Estimated by a model fitted to DFT

Within surrogate HSE06, Al on Zr's site next to interstitial Fe in monoclinic ZrO2 is found to have an energy lowering upon pairing, Al_Zr(-1) + Fe_i(-1) → Al_Zr–Fe_i(-2) of 0.44 eV.
N substituting for O and Be at an interstitial site on neighbouring sites in quartz (SiO2) (P3221) was studied in ML-estimated HSE06, where its binding energy for N_O(0) + Be_i(+2) → N_O–Be_i(+2) equals 0.63 eV.
Within surrogate HSE06, substitutional Re on the Al sublattice next to a Mn interstitial in wurtzite AlN is found to have a binding energy (attraction positive) for Re_Al(+2) + Mn_i(+3) → Re_Al–Mn_i(+5) of -2.32 eV.
The Se_O substitutional defect immediately neighbouring one Mg atom in place of a host Hf atom in monoclinic HfO2 (P21/c) was studied in ML-HSE06, where its pair binding energy at total charge -2 equals 0.82 eV.
Within ML-predicted HSE06, the first-neighbour pair formed by the C_N substitutional defect and one F atom in an interstitial position in wurtzite GaN is found to have a binding energy (positive if they attract) (Fermi level at the valence band's top) of 3.24 eV.
A P atom occupying an O site paired with a vacant Hf site in Hf0.5Zr0.5O2 in hafnia's polar orthorhombic form, with Hf and Zr in alternate (001) planes was studied in ML-estimated HSE06, where its binding energy (positive if they attract) (P_O(-1) + v_Hf(-4) → P_O–v_Hf(-5)) equals 0.14 eV.
Within ML-predicted HSE06, a C vacancy beside substitutional As on the C sublattice in 4H-SiC is found to have a complex binding energy for total charge +2 of 0.38 eV.
An extra N atom between lattice sites paired with a single Co interstitial at nearest-neighbour distance in diamond cubic Si was studied in ML-predicted HSE06, where its pair binding energy (Co_i(+1) + N_i(0) → Co_i–N_i(+1)) equals 0.89 eV.
A single Cl interstitial directly beside C occupying one O site in tetragonal SrTiO3 was studied in surrogate HSE06, where its reaction energy gain for C_O(0) + Cl_i(-1) → C_O–Cl_i(-1) equals 0.68 eV.
Within ML-HSE06, interstitial H and the F-on-Sb substitution on neighbouring sites in zinc-blende GaSb is found to have an equilibrium binding energy at the valence band's top of 1 eV.
A P atom occupying a Ga site next to an extra, interstitial F atom in monoclinic Ga2O3 was studied in ML-predicted HSE06, where its binding energy of the pair in charge state -1 equals 0.51 eV.
A nearest-neighbor pair of silicon in place of one gallium atom and manganese on the gallium site in zinc-blende GaAs was studied in ML-HSE06, where its binding energy (positive if they attract) (Mn_Ga(0) + Si_Ga(+1) → Mn_Ga–Si_Ga(+1)) equals 0.1 eV.